Surrogate-model predictions

Task: estimate the ML-HSE06 result for S replacing a F atom paired with a Ca vacancy in CaF2 in Fm-3m (remark: shallow levels aren't counted).
Answer: -1/-2 level relative to the VBM 5.15 eV

Q: What does surrogate HSE06 give for a complex of a single Li atom replacing Mg and one Cl atom in place of a host O atom at nearest-neighbour separation in MgO in Fm-3m (remark: shallow levels aren't counted)?
A: The ε(+1/0) referenced to the valence band edge is 0.13 eV.

Q: What does estimated HSE06 give for Ga on Zr's site next to Mo on Zr's site in m-ZrO2 (remark: shallow levels aren't counted)?
A: The ε(+2/+1) referenced to the valence band edge is 0.41 eV.

Q: What does ML-HSE06 give for the S_Si-K_i pair in silicon (remark: shallow levels aren't counted)?
A: The position of the +2/+1 level above the VBM is 0.13 eV.

Q: What does ML-estimated HSE06 give for Re replacing a Hf atom paired with Si in place of one Hf atom in HfSiO4 in I41/amd (remark: shallow levels aren't counted)?
A: The -3/-4 charge-state transition energy above the VBM is 6.64 eV.

Task: estimate the ML-HSE06 result for oxygen substituting for carbon beside beryllium at a carbon site in 4H-SiC in P63mc (remark: shallow levels aren't counted).
Answer: transition level above valence band (-1/-2) 3 eV

Task: estimate the ML-estimated HSE06 result for Mg replacing a Hf atom paired with a Si atom occupying an O site in baddeleyite-type HfO2 (remark: shallow levels aren't counted).
Answer: energy of the -3/-4 transition above the valence band top 4.24 eV

Q: What does estimated HSE06 give for Ca on Si's site next to a vacancy of Si in α-quartz SiO2 (remark: shallow levels aren't counted)?
A: The transition level for -3/-4 relative to the VBM is 6.21 eV.

Q: What does ML-HSE06 give for Hf on La's site next to interstitial Cu in hexagonal La2O3 (remark: shallow levels aren't counted)?
A: The E(+3/+2) − E_VBM is 1.84 eV.

Task: estimate the ML-HSE06 result for Ta on Zn's site next to interstitial Co in zinc-blende ZnS in F-43m (remark: shallow levels aren't counted).
Answer: thermodynamic +1/0 level above the valence band 2.47 eV

Q: What does ML-HSE06 give for the nearest-neighbour configuration of Sr substituting for Hf and the Si_Zr substitutional defect in HfZrO4 in Pc (an ordered alloy) (remark: shallow levels aren't counted)?
A: The ε(0/-2) referenced to the valence band edge is 1.57 eV.

Task: estimate the ML-predicted HSE06 result for the first-neighbour pair formed by the Cu_i defect and an extra H atom between lattice sites in orthorhombic Si2N2O (remark: shallow levels aren't counted).
Answer: transition level above valence band (0/-2) 5.74 eV

Q: What does ML-estimated HSE06 give for the Ga_O-Zr_La pair in rhombohedral LaAlO3 in R-3c (remark: shallow levels aren't counted)?
A: The energy of the +2/+1 transition above the valence band top is 2.83 eV.

Task: estimate the estimated HSE06 result for the C_Zn-Fe_i complex in wurtzite ZnO (remark: shallow levels aren't counted).
Answer: E(+1/0) − E_VBM 2.36 eV

Q: What does surrogate HSE06 give for one P atom in place of a host O atom paired with the F_O substitutional defect at nearest-neighbour distance in θ-Al2O3 (remark: shallow levels aren't counted)?
A: The +4/+2 thermodynamic level (from VBM) is 0.83 eV.

Task: estimate the ML-HSE06 result for a Ge_i interstitial paired with a Li interstitial in Ge-I (remark: shallow levels aren't counted).
Answer: ε(+1/-1) above the valence band maximum 0.71 eV

Q: What does ML-predicted HSE06 give for Zr replacing a Ti atom paired with an extra, interstitial Mn atom in rutile TiO2 (remark: shallow levels aren't counted)?
A: The +4/+3 thermodynamic level (from VBM) is 1.15 eV.

Task: estimate the ML-HSE06 result for the Fe_Ga-O_i complex in wurtzite GaN (remark: shallow levels aren't counted).
Answer: thermodynamic +1/0 level above the valence band 0.62 eV

Q: What does surrogate HSE06 give for the P-on-O substitution paired with the Cl-on-O substitution at nearest-neighbour distance in β-Ga2O3 in C2/m (remark: shallow levels aren't counted)?
A: The +4/+2 level relative to the VBM is 1.52 eV.

Q: What does ML-HSE06 give for the first-neighbour pair formed by substitutional Re on the Sc site and N occupying one O site in bixbyite Sc2O3 (remark: shallow levels aren't counted)?
A: The +1/0 level relative to the VBM is 3.69 eV.

Task: estimate the ML-estimated HSE06 result for substitutional In on the Ce site with Ga occupying one Ce site as its nearest neighbour in fluorite CeO2 (remark: shallow levels aren't counted).
Answer: ε(0/-2) − E_V 1.03 eV

Task: estimate the ML-HSE06 result for a Si_Y substitution paired with a Fe atom at an interstitial site in cubic Y2O3 in Ia-3 (remark: shallow levels aren't counted).
Answer: thermodynamic charge transition level (+1/-1) from the valence band 4.51 eV

Task: estimate the ML-HSE06 result for Ge replacing an Al atom next to a Te_N substitution in 2H-AlN (remark: shallow levels aren't counted).
Answer: 0/-1 ionization level above the VBM 5.36 eV

Q: What does ML-HSE06 give for the Ta_Sn-Mn_i pair in rutile SnO2 (remark: shallow levels aren't counted)?
A: The (+5/+4) level measured from the valence band maximum is 0.36 eV.

Q: What does ML-HSE06 give for a nearest-neighbor pair of an iron atom at an interstitial site and nitrogen on the phosphorus site in zinc-blende InP in F-43m (remark: shallow levels aren't counted)?
A: The ε(+2/+1) − E_V is 0.27 eV.

Q: What does ML-estimated HSE06 give for a nearest-neighbor pair of Na in place of one Zn atom and Mg substituting for Zn in InGaZnO4 in P2/m (an ordered alloy) (remark: shallow levels aren't counted)?
A: The ε(0/-1) above the valence band maximum is 0.42 eV.

Q: What does ML-estimated HSE06 give for a substitutional Re atom adjacent to a substitutional vanadium atom in carbon in Fd3̄m, #227 (remark: shallow levels aren't counted)?
A: The transition level above valence band (0/-1) is 4.75 eV.

Task: estimate the ML-estimated DFT-HSE06 result for a vanadium-for-silicon substitution complexed with an interstitial oxygen atom in zinc-blende Si0.5Ge0.5 (an ordered alloy) (remark: shallow levels aren't counted).
Answer: transition level ε(+/0) measured from the VBM 0.21 eV

Task: estimate the ML-estimated HSE06 result for the first-neighbour pair formed by La at a site normally held by Ge and an interstitial Na atom in quartz-type GeO2 (remark: shallow levels aren't counted).
Answer: ε(+1/0) above the valence band maximum 1.36 eV